compound & symmetry & system & functional & remark & result \\
\hline
MnMg$_8$Al$_2$ & R3m, rhombohedral & - & ML-r2SCAN & - & rms Fermi velocity 5.62 ×10⁵ m/s \\
LiTb$_4$Ni & F$\bar{4}$3m, cubic & - & ML-r2SCAN & - & sunlight absorbed by an opaque piece 40.6 % \\
CeCo4Al8 & I4/mmm & - & ML-r2SCAN & - & states at Fermi level 0.540 per eV per atom \\
ZrIrAl & Pnma, orthorhombic & - & ML-r2SCAN & - & lowest plasmon 18.1 eV \\
Rb4AsBr3 & P21 & - & ML-r2SCAN+rVV10 shifted to the HSE06 gap & - & birefringence at long wavelengths 0.091 \\
FrCd$_4$As$_3$ & P4/mmm, tetragonal & - & ML-r2SCAN & - & distance to the next valence band 0.001 eV \\
Ag$_{18}$Si$_5$Se$_{77}$ glass & - & - & ML-r2SCAN+rVV10 & a learned potential made the glass & mean coordination 3.0 \\
Os(0001)/Si$_2$N$_2$O(110) stack & - & - & ML-r2SCAN+rVV10 & - & spacing 2.00 Å \\
Fd-3m NdPt2(100) on Fm-3m DyH2(111) & - & - & ML-r2SCAN+rVV10 & - & contact potential 1.22 eV \\
KSb$_2$Br$_7$ & P$\bar{1}$, triclinic & - & ML-r2SCAN + SOC & - & valence spin splitting 0.00 meV \\
WPbO$_3$ & I4/m, tetragonal & - & ML-r2SCAN & - & density 9.6 g/cm³ \\
Si9NiH22C10N8O20 & P1 & - & ML-r2SCAN+rVV10 & - & distance to the next conduction band 0.38 eV \\
NaCa$_3$(PO$_4$)$_3$ & C2/m, monoclinic & - & ML-r2SCAN+U & - & mean sound speed 3.88 km/s \\
ZnGaON & Pca2$_1$, orthorhombic & holmium-on-zinc substitution & ML-r2SCAN with HSE06 band edges & further charges may be stable; 4f levels left out & transition level below conduction band (+1/0) 0.02 eV \\
Fe$_{16}$Co$_{32}$Si$_{15}$ & Im$\bar{3}$m, cubic & - & ML-r2SCAN & - & rms Fermi velocity 6.51 ×10⁵ m/s \\
HoCsTe$_2$ & P$\bar{4}$2$_1$m, tetragonal & at 300 K & ML-r2SCAN+rVV10 & - & frequency below which heat is carried (90%) 78 cm-1 \\
Cu$_{10}$Si$_3$ & P6$_3$/m, hexagonal & - & ML-r2SCAN & - & density 7.90 g/cm³ \\
Hf$_2$Ni$_2$Cu$_2$GaAl & P6$_3$/mmc, hexagonal & - & ML-r2SCAN & - & resistivity times mean free path along best axis 13.6 ×10⁻¹⁶ Ω m² \\
Nb$_2$Ru$_3$Si$_2$ & R3m, rhombohedral & - & ML-r2SCAN & - & minimum lattice thermal conductivity 1.23 W/(m K) \\
SrBaAu$_4$ & Immm, orthorhombic & - & ML-r2SCAN & - & interband ε2 (1.25 eV) 8.1 \\
Hf$_2$Zr$_8$ZnAs$_5$ & I422, tetragonal & - & ML-PBEsol & - & density 8.39 g/cm³ \\
LaNiAu6 & Amm2 & - & ML-r2SCAN & - & reflectance (550 nm) 57.1 % \\
Co$_3$Ir$_2$Ga$_4$Al & C2/m, monoclinic & - & ML-r2SCAN & - & density 11.3 g/cm³ \\
monoclinic InGa$_3$N$_4$(010) [wurtzite (11-20)] contacted by tetragonal MoSi$_2$(001) & - & - & ML-r2SCAN+rVV10 with HSE06 band edges & this method failed a lab check & hole barrier 2.13 eV \\